- triclinic C<sub>11</sub>F<sub>8</sub>N<sub>2</sub>OPbS (space group No. 2): ML-r²SCAN+rVV10 formation energy with SOC -0.72 eV atom⁻¹
- Ge<sub>28</sub>Te<sub>58</sub>Se<sub>14</sub> glass (at.%): ML-r²SCAN+rVV10 (remark: a learned potential made the glass) average coordination number 2.6
- rhombohedral LaMnCo<sub>2</sub> (space group No. 166): ML-DFT (r2SCAN) visible light transmittance of a 10 nm film 23.7 %
- Sr2PtP2 (space group C2/m): ML-DFT (r2SCAN) resistivity × MFP along the best axis 16.4 ×10⁻¹⁶ Ω m²
- rhombohedral Ba<sub>3</sub>La<sub>3</sub>MgTe<sub>8</sub> (space group No. 166): ML-r²SCAN+rVV10 ε<sub>2</sub> at 633 nm 0.4
- La2Pd4AlGe3 (space group P-4m2): ML-DFT (r2SCAN) longitudinal acoustic velocity 4.53 km s⁻¹
- orthorhombic Y<sub>3</sub>Zn<sub>4</sub>GaSi<sub>5</sub> (space group No. 57): ML-DFT (r2SCAN) cohesive energy E<sub>c</sub> 3.89 eV atom⁻¹
- cubic Cs<sub>3</sub>Sb (space group No. 225): ML-r²SCAN+rVV10 cohesion energy calculated with SO coupling 1.85 eV atom⁻¹
- orthorhombic Hf<sub>3</sub>ZrTi<sub>2</sub>MnCo<sub>3</sub>Ni<sub>2</sub> (space group No. 44): ML-DFT (r2SCAN) interband ε<sub>2</sub> at 5 eV 10.2
- ZnMnTeSe (space group R3m): ML-r²SCAN+rVV10 vibrational contribution to the free energy at 100 K 19.0 meV per atom
- monoclinic CuCsOS (space group No. 14): ML-hybrid DFT (HSE06) n 1.99
- rhombohedral LaHIF (space group No. 160): ML-hybrid DFT (HSE06) predicted direct band gap 4.46 eV
- orthorhombic Sr<sub>2</sub>OS (space group No. 31): ML-r²SCAN+rVV10 and r²SCAN maximum e<sub>31</sub>,f of a clamped film 0.57 C/m2
- monoclinic LaYTe<sub>2</sub>Ir<sub>2</sub>O<sub>12</sub> (space group No. 6): ML-r²SCAN shifted to the HSE06 gap 589 nm birefringence 0.29
- monoclinic CaAg<sub>2</sub>SiTe<sub>2</sub>S<sub>2</sub> (space group No. 5): ML-DFT (r2SCAN) maximum longitudinal piezoelectric voltage coefficient 209 mV m/N
- triclinic NNi<sub>8</sub>Ir<sub>2</sub> (space group No. 2): ML-DFT (r2SCAN) ħω_p,min 2.44 eV